Task: estimate the ML-r2SCAN result for Ba5SrO6 [C2/m, no. 12] (at T = 300 K).
Answer: isochoric volumetric heat capacity 1.89 MJ/(m³ K)

Task: estimate the ML-r2SCAN+rVV10 result for BiIn2Te [P4/mmm, no. 123].
Answer: 33 component of the elastic stiffness tensor in Voigt notation 99 GPa

Task: estimate the ML-r2SCAN result for Pt2Ta8C7 [R-3m, no. 166].
Answer: 13 component of the elastic stiffness tensor in Voigt notation 188 GPa

Q: What does ML-r2SCAN give for LiAlHf2N4 [Pc]?
A: The vibrational contribution to the free energy at 1000 K is -177 meV atom⁻¹.

Task: estimate the ML-r2SCAN result for Zn6Al2N [Fm-3m].
Answer: reflectivity at 633 nm 74.2 %

Task: estimate the ML-r2SCAN+rVV10 result for Ba3P4 [Fdd2].
Answer: κ_min 0.488 W/(m·K)

Task: estimate the ML-r2SCAN result for CdCu2SiTe4 [Pc, no. 7].
Answer: maximum phonon gap width Δω_max 130 1/cm

Task: estimate the ML-r2SCAN result for Ga3Ag2Sr [Immm, no. 71].
Answer: optical absorption per unit volume of a small spherical particle in water between 400 and 700 nm 16.7 μm²/μm³